This document contains no calculations or measurements, only machine-learned estimates of what each named method would give. Some random noise has been added.

Method: ML-HSE06; property: defect-pair binding energy; structure: one Ni atom in an interstitial position with the Te-on-O substitution as its nearest neighbour in quartz-type GeO2 (remark: all defects neutral); value: -0.1 eV.
Turning to Zn occupying one Ge site and a single O interstitial on neighbouring sites in GeO2 (P42/mnm), the ML-HSE06 pairing energy (isolated neutral defects minus neutral pair, positive if bound) amounts to 1.0 eV.
With exchange and correlation described by ML-HSE06, the association energy (energy released on pairing, with all species neutral) for a single Y atom replacing Ti as a nearest neighbour of the B interstitial in TiO2 (I41/amd) is 3.9 eV.
In the case of Zn at a site normally held by In and a single Zn atom replacing In on neighbouring sites in bixbyite In2O3 (remark: all defects neutral), the pairwise binding energy from ML-HSE06 is about 0.3 eV.
The predicted binding energy (neutral pair relative to its separate neutral parts, positive if bound) for the N_i defect with the Co-on-Zn substitution as its nearest neighbour in ZnSe, using ML-HSE06, is 3.3 eV.
ML-HSE06 predicts the neutral-state binding energy for GaSb with substitutional C on the Sb site sitting right next to the Cd_Ga substitutional defect to be -0.1 eV.
